1. Y14ScIn24Ag2Rh7 (space group Cmmm, orthorhombic): ML-DFT (r2SCAN) estimated E_g 0.00 eV
2. cubic perovskite-structured KMgF3(110) covered by Pt(111): ML-r2SCAN+rVV10 (remark: this method failed a lab check) interface separation energy 0.55 J/m²
3. Ca2ScN2 (10-12) (space group P-3m1, trigonal): ML-DFT (r2SCAN) surface energy per unit area 0.73 J/m²
4. ZnSiBi2 (114) (space group I-42d, tetragonal): ML-r2SCAN+rVV10 surface energy per unit area 0.61 J/m²
5. ZrSc2V6O14 (space group I4_122, tetragonal): ML-r2SCANh total (electronic + ionic) dielectric constant 16.3
6. amorphous Al49Ta28Si23 oxide: ML-DFT (r2SCAN) (remark: a learned potential made the glass) energy of formation (E_form) -3.01 eV/atom
7. amorphous Hf36.8Mg2.4O30.4N30.4: ML-DFT (r2SCAN) (remark: a learned potential made the glass) static relative permittivity ε_r 24.6
8. Fe2NiSn (100) (space group I4/mmm, tetragonal): ML-DFT (r2SCAN) surface energy per unit area 1.47 J/m²
9. Ta3Ti on amorphous HfO2: ML-DFT (r2SCAN) (remark: a learned potential made the glass; this method failed a lab check) effective work function (EWF) 3.67 eV
10. amorphous Si16Y13.7La8.4O55N6.8: ML-r2SCAN with HSE06's shift (remark: a learned potential made the glass; this method failed a lab check) estimated band gap energy by the Tauc method 4.96 eV
11. LuB2/InAlAs2(001): ML-DFT (r2SCAN) interfacial energy γ 0.80 J/m²
12. Y3Cu3Sb4 (space group I-43d), Mn on Y's site: ML-r2SCAN with HSE06 band edges (remark: further charges may be stable) charge-state transition level (−/0) referenced to the VBM 0.10 eV
13. TlNiVO4 (001) (space group Pnma, orthorhombic), from the bulk band edges: ML-hybrid DFT (HSE06) ionization energy 6.57 eV
14. Y5SrIr4 (space group P4/mmm, tetragonal): ML-DFT (r2SCAN) plasma energy 3.24 eV
15. Ca2V2O7 (calcium pyrovanadate) (space group P-1, triclinic), (010) surface plane: ML-RPBE E_ads(H) from RPBE -0.13 eV
16. La2Cu(SO4)2(TeO3)2 (space group P-1, triclinic): ML-r2SCAN+U estimated E_g 2.66 eV
17. crystalline Rh3Ti on amorphous Al2O3: ML-DFT (r2SCAN) (remark: a learned potential made the glass) work per unit area to separate the interface without relaxation 2.30 J/m²
18. Nb8MoGa2Ag (space group Cccm), (331) surface: ML-DFT (PBEsol) work function 4.06 eV
19. Immm RbO(001) on P63mc ZnO(11-20), fit 2: ML-r2SCAN+rVV10 with HSE06 band edges valence-band edge of the film above that of the substrate 2.04 eV
20. amorphous Zr19.5Hf13La8.1O24.4N35.1: ML-r2SCAN with HSE06's shift (remark: a learned potential made the glass; this method failed a lab check) estimated band gap energy by the Tauc method 2.93 eV
21. RbK4H5 (space group Cc): ML-DFT (r2SCAN) (remark: without LO-TO splitting) highest phonon wavenumber at q = 0 (without LO–TO splitting) 906 cm-1
22. Au2Pb (02-21) (space group P-3m1, trigonal): ML-r2SCAN+rVV10 work function 4.28 eV
23. interface of In0.5Al0.1875Ga0.3125As with InP0.8125As0.1875 on GaSb(110): ML-HSE06 + SOC (remark: this method failed a lab check) valence-band edge of the first layer above that of the second layer 0.24 eV
24. interface of Ga0.8125In0.1875P with AlAs on Si(001): ML-HSE06 + SOC (remark: this method failed a lab check) valence-band edge of the first layer above that of the second layer 0.01 eV
25. ZrTi4Pd5 (space group P4/mmm): ML-DFT (r2SCAN) formation energy -0.54 eV/atom
26. amorphous arsenic-antimony-tellurium-selenium-sulfur (25 at.% As, 16 at.% Sb, 17 at.% Te, 37 at.% Se and 5 at.% S): an ML model of a learned potential ρ_mass 4.82 g/cc
27. amorphous cobalt-zirconium-silicon (78 at.% Co, 8 at.% Zr and 14 at.% Si): ML-DFT (r2SCAN) (remark: a learned potential made the glass; the modulus is about 15% above a fully relaxed glass's) Young's modulus E 158 GPa
28. LaTi6O12 (110) (space group C2/m, monoclinic): ML-DFT (r2SCAN) r²SCAN adsorption energy of CH3 0.27 eV
29. RuAl(100) on a PbSe(100) substrate: ML-r2SCAN+rVV10 (remark: this method failed a lab check) work of separation per unit area 3.01 J/m²
30. Sc2FeRh (210) (space group P4/mmm, tetragonal): ML-DFT (r2SCAN) work function 3.40 eV
31. RbFeCl4 (space group Pnma), (001) surface, from the bulk band edges: ML-hybrid DFT (HSE06) ionization energy 8.43 eV
32. Sc3HfN3 (space group I-43m): ML-DFT (r2SCAN) modulus of rigidity 119 GPa